Output of a DFT surrogate (not first-principles results).

SrCuIn5 in P4mm, #99 / ML-r²SCAN / free-carrier plasma frequency: 5.25 eV
Cs4TiIn21B7O46 in P-1 / ML-r²SCAN / formation energy from the elements: -2.05 eV per atom